Approximate values: calculated results with some random noise added.

The hole injection barrier for Nb3Be/a-Al2O3 (remark: a learned potential made the glass; doubtful), according to approximate r²SCAN with HSE06 band edges, is 4.14 eV.
For a CoPt contact to β-Ga2O3 (-201) (remark: this method failed its lab check), we find the approximate r²SCAN with HSE06 band edges hole injection barrier to be about 2.86 eV.
Modelling a P63mc MoN (11-20)/Pcca BiGaO3 (010) stack (remark: this method failed a lab check: a barrier's change between two metals on one substrate) with approximate r²SCAN+rVV10 with HSE06 band edges, one finds that the hole injection barrier is about 2.0 eV.
Going by approximate r²SCAN with HSE06 band edges, the hole injection barrier for a Ru2Si contact to Si (111), with Ag segregated at the interface (remark: this method failed its lab check) should be about 0.41 eV.
According to approximate r²SCAN+rVV10 with HSE06 band edges, the hole injection barrier for a Pbam Ru5Si3 (100)/P-6c2 BaTiSi3O9 (11-20) stack (remark: this method failed a lab check: a barrier's change between two metals on one substrate) equals 4.25 eV.
If approximate r²SCAN with hybrid band edges is used for a-La0.7Zn0.3O1.35 on 4H-SiC (remark: a learned potential made the glass), the resulting valence-band offset (4H-SiC minus La0.7Zn0.3O1.35) is 1.82 eV.
For a system consisting of TiTe on 4H-SiC(0001) (remark: this method failed its lab check), the approximate r²SCAN with HSE06 band edges hole injection barrier is 1.69 eV.
For a system consisting of a-Ti0.7Zr0.3O2 on 4H-SiC (remark: a learned potential made the glass), the approximate r²SCAN with hybrid band edges valence-band offset (4H-SiC minus Ti0.7Zr0.3O2) is 2.29 eV.
For an Im-3m Ra (100)/P41212 SiO2 (001) stack (remark: this method failed a lab check: a barrier's change between two metals on one substrate), approximate r²SCAN+rVV10 with HSE06 band edges gives the hole injection barrier as about 6.99 eV.
According to approximate r²SCAN+rVV10 with HSE06 band edges, the hole injection barrier for a Pm-3m ScAl3 (100)/Pnnm CaCl2 (010) stack (remark: this method failed a lab check: a barrier's change between two metals on one substrate) equals about 5.76 eV.
The approximate r²SCAN+rVV10 with HSE06 band edges result for the hole injection barrier of a Fm-3m Pd (111)/R-3 ZnGeO3 (0001) stack (remark: this method failed a lab check: a barrier's change between two metals on one substrate) is 3.00 eV.
With approximate r²SCAN with HSE06 band edges, the hole injection barrier for TaGe2 on ZnO(0001) (remark: this method failed its lab check) is about 3.1 eV.
The predicted hole injection barrier for a Pm-3m NiAl (110)/Pmn21 Te2SO7 (110) stack (remark: this method failed a lab check: a barrier's change between two metals on one substrate), using approximate r²SCAN+rVV10 with HSE06 band edges, is 2.43 eV.
The approximate r²SCAN with HSE06 band edges number for the hole injection barrier of a Ni3B contact to β-Ga2O3 (100) (remark: this method failed its lab check) is about 3.52 eV.
The valence-band offset (Si minus Si0.9Lu0.1O1.95) that approximate r²SCAN with hybrid band edges assigns to a-Si0.9Lu0.1O1.95 on Si (remark: a learned potential made the glass; this method failed its lab check) is about 4.34 eV.
